Estimates, from a fitted model

For each compound: ML-estimated band gap [eV]; ML-estimated linear thermal expansion coefficient [10⁻⁶/K]; ML-estimated modulus of rigidity [GPa]; ML-estimated compression modulus [GPa]; ML-estimated high-frequency dielectric constant
Al0.68Ga0.32P | 2.43 4.1 49.7 90 7.9
Fe0.97Mn0.03I2 | 4.76 20.9 9.6 19 5.0
Sn3MgLi2Se8 | 1.44 15.0 17.9 37 7.0
ZnSb2WO7 | 3.28 10.8 32.9 63 4.66
Ti2P4C2Cl0.02Br0.98O17 | 2.98 11.2 26.1 30 3.04
Tl3Lu2CeS6 | 1.73 13.1 25.7 48 6.6
CeO0.2S0.8SbSe2 | 0.69 14.4 23.2 55 12.2
Hg4N2Cl3 | 2.17 20.5 14.3 42 5.1
V5Pb1.94Sr0.06O12 | 1.58 13.2 33.9 48 4.74
Ga4LaKSe8 | 2.56 12.5 17.9 33 6.0
ZnNaKS2 | 3.46 24.7 17.2 32 3.83
Hg2RbBr5 (No. 140) | 3.03 35.7 6.5 14 3.73
Li2Ga2GeTe6 | 1.08 13.0 12.8 25 8.0
CdBeS4Sn | 2.84 8.4 22.1 46 5.4
KScGe2O6 (No. 62) | 5.06 9.2 43.7 78 3.05
CsIn0.5W1.5O6 | 4.03 13.2 22.8 43 3.36